# Surrogate-model predictions for real and hypothetical materials (not calculations)

Compound & Method & Remark & Valence offset (film less substrate) [eV] \\
\hline
Pmn21 Cu2CdSiS4(010) on Fm-3m CrN(100) & ML-r2SCAN+rVV10 with HSE06 band edges & - & -0.73 \\
I4/mmm Ba2SnO4 (001)/R-3c Al2O3 (0001) stack & ML-r2SCAN+rVV10 with HSE06 band edges & - & 1.04 \\
Pmc21 AlInN2(100) [wurtzite (11-20)] on P-4m2 InGaSb2(100) [zincblende (110)] & ML-r2SCAN+rVV10 with HSE06 band edges & - & -1.69 \\
Fm-3m CrN(100) on Fm-3m K2S(110) & ML-r2SCAN+rVV10 with HSE06 band edges & - & 1.32 \\
I4/mmm Nd2O2Te (101)/Fm-3m NaCl (110) stack & ML-r2SCAN+rVV10 with HSE06 band edges & 4f levels left out & 3.56 \\
P63mc AlN (10-10)/I-42d CuInSe2 (110) stack & ML-r2SCAN+rVV10 with HSE06 band edges & - & -1.87 \\
P63/mmc SrCuAs (0001)/P21/m HfS3 (001) stack & ML-r2SCAN+rVV10 with HSE06 band edges & - & 1.67 \\
F-43m InP(110) on Fd-3m Ag2MoO4(110) & ML-r2SCAN+rVV10 with HSE06 band edges & - & 1.00 \\